tetragonal Ge3HoNi (I4mm, No. 107) by ML-r2SCAN (remark: 4f levels left out) → predicted electronic band gap 0.00 eV
tetragonal Ba5Br4Na (I4/m, No. 87) by ML-r2SCAN → shear modulus G 9.1 GPa
rhombohedral As3Hf2LiO12 (R-3c, No. 167), neutral oxygen vacancy (V_O), O-rich by ML-r2SCAN → formation energy E_f 2.65 eV
triclinic BaCuMo2O8 (P-1, No. 2) by ML-r2SCAN (remark: without LO-TO splitting) → highest phonon wavenumber at q = 0 (without LO–TO splitting) 929 cm-1
monoclinic Al2Hf4In5 (P2/m, No. 10) by ML-r2SCAN → formation energy from the elements -0.28 eV atom⁻¹
La(001)/HfN(110) interface by ML-r2SCAN+rVV10 (remark: this method failed a lab check) → work of separation 3.17 J m⁻²
Cmcm YGe3(010) on I41/amd TiO2(101) by ML-r2SCAN+rVV10 (remark: this method failed a lab check) → work of separation 2.04 J m⁻²
BiScO3 (R3c), (02-21) surface by ML-r2SCAN → surface energy 1.09 J m⁻²
orthorhombic HfLu4O8 (Cmcm, No. 63) by ML-HSE06 → electronic contribution to the dielectric constant 3.50
cubic Cd3MgS4 (P-43m, No. 215), Mg–Cd antisite pair, charge: 0 by ML-r2SCAN → formation energy of a pair of neighbouring anti-site defects -0.04 eV
glassy 26.4K2O-47.2SiO2-12.5P2O5-13.9ZrO2 (mol%) by ML-r2SCAN with HSE06's shift (remark: a learned potential made the glass; this method failed a lab check) → predicted optical band gap Eg from the Tauc plot 5.94 eV
tetragonal Ac3BC3 (P4/mmm, No. 123), neutral carbon vacancy (V_C), C-rich by ML-r2SCAN → formation energy E_f 0.71 eV
glassy As39Sb38Te23 by ML-r2SCAN+rVV10 (remark: a learned potential made the glass) → dens. 5.73 g/cm³
triclinic cobalt(III) phosphate (P1, No. 1) by ML-HSE06 → electronic contribution to the dielectric constant 3.01
double-layer PtSe2O4 by ML-r2SCAN+rVV10 (remark: this method failed a lab check) → work of separation 0.410 J m⁻²
tetragonal KLiMnS2 (I-4m2, No. 119) by ML-r2SCAN → electron band mass 2.55 m_e